formula & space group & case & functional & remark & result \\
\hline
AlGaSb$_{2}$(001) contacted by Zr$_{5}$Si$_{3}$ & - & - & ML-r2SCAN & - & interfacial energy 0.5 J/m2 \\
S1 Sb2 Zr2 & No. 166 & - & ML-r2SCAN+rVV10 & - & K$_{0}$ 51 GPa \\
Ta$_{3}$GeTe$_{6}$ in bilayer form & - & - & ML-r2SCAN+rVV10 & this method failed a lab check & work of separation 0.36 J/m2 \\
BaAl2Ge2O8 & C2/c & Cr on Ge's site, in the growth that favours it most & ML-r2SCAN with HSE06 band edges & further charges may be stable & formation energy for E$_{F}$ in the middle of the band gap 1.0 eV \\
amorphous C78Zn22 at 2.563 g/cm³ & - & - & ML-r2SCAN+rVV10 & a learned potential made the glass & per-atom formation energy 0.5 eV/atom \\
Sr2VN3 & Cmce & - & ML-HSE06 & - & clamped-ion dielectric permittivity ε(∞) 5.7 \\
monolayer MoS$_{2}$ on a CoSi$_{2}$(111) electrode & - & - & ML-r2SCAN+rVV10 with HSE06 band edges & this method failed a lab check & n-SBH 1.0 eV \\
C1 Fe1 Ga1 Mo1 & No. 164 & - & ML-PBEsol & - & K$_{0}$ 210 GPa \\
(1$\bar{1}$1)-oriented C$_{8}$H$_{7}$NdO$_{9}$ surface & No. 2 & - & ML-r2SCAN & 4f levels left out & ionization potential 6.5 eV \\
In1 Ru4 Sc3 & No. 123 & - & ML-r2SCAN & - & rigidity modulus 66 GPa \\
Ag1 In3 P2 Se2 & No. 115 & Ag/In site exchange, charge: 0 & ML-r2SCAN+rVV10 & - & swap energy ΔE$_{swap}$ for two nearby atoms 0.8 eV \\
GaSb–HgMgSe (25% Hg) heterointerface, coherently strained to (001)-oriented GaSb & - & - & ML-HSE06 with spin–orbit coupling & this method failed a lab check & valence band discontinuity ΔE$_{v}$ (positive if higher in GaSb) 1.7 eV \\
Ca(110) [Fm$\bar{3}$m]/CaS(100) [Fm$\bar{3}$m], coincidence cell 2 & - & - & ML-r2SCAN+rVV10 & this method failed a lab check & work of separation 0.5 J/m2 \\
NdCuGe2 & Cmcm & (001) surface & ML-r2SCAN & - & electron work function 3.9 eV \\
(10$\bar{1}$4)-oriented Ag1 Bi2 Cs5 surface & No. 166 & - & ML-r2SCAN+rVV10 & - & ionization potential 2.0 eV \\
Rb2PdS2 & Immm & at 300 K & ML-r2SCAN & - & isotopically pure κ$_{ph}$ 3.1 W/m-K \\
As4 K2 O12 Sr1 & No. 82 & - & ML-r2SCAN & - & clamped-ion dielectric permittivity ε(∞) 2.7 \\
melt-quenched amorphous yttrium hafnium silicon oxide (Y$_{0.52}$Hf$_{0.4}$Si$_{0.08}$O$_{1.74}$) & - & - & ML-r2SCAN+rVV10 & a learned potential made the glass & Young's modulus (Y) 123 GPa \\
O4 Sc1 Ta1 & No. 113 & Se-on-O substitution & an ML model of the study of a defect (r2SCAN, against HSE06's band edges) & further charges may be stable & E$_{f}$(defect) at E$_{F}$ = (E$_{V}$ + E$_{C}$)/2 for the most favorable chemical potentials 2.1 eV \\
Al1 Er1 O3 & No. 12 & - & ML-r2SCAN, quasi-harmonic to first order & - & mean linear thermal expansion coefficient at 300 K from r2SCAN 5 ppm/°C \\
I-4 Ni3P(110) on F-43m CuI(100), fit 4 & - & - & ML-r2SCAN+rVV10 & this method failed a lab check & work of separation 1.0 J/m2 \\
crystalline Ti$_{3}$YC$_{4}$ electrode on amorphous ZrO$_{2}$ & - & - & ML-r2SCAN & a learned potential made the glass; this method failed a lab check & effective work function (EWF) 3.6 eV \\
TaTcMg2 & I4/mmm & (411) surface & ML-r2SCAN & - & surface formation energy 1.5 J/m2 \\
film of AgAlSe$_{2}$(101) [I$\bar{4}$2d] on CsAuCl$_{3}$(112) [I4/mmm] & - & - & ML-r2SCAN+rVV10 with HSE06 band edges & - & valence band discontinuity ΔE$_{v}$ (positive if higher in AgAlSe$_{2}$) 0.3 eV \\